ML estimates for real and hypothetical materials

Formula  Space group  Method  Estimated Eg [eV]
Au2RuSe3  Pca2_1  ML-r2SCAN+rVV10  0.0
Pb3O7  I4/mmm  ML-r2SCAN  0.0
U2VWC4  I-42d  ML-r2SCAN  0.0
LaThAs4  I-4m2  ML-r2SCAN  0.0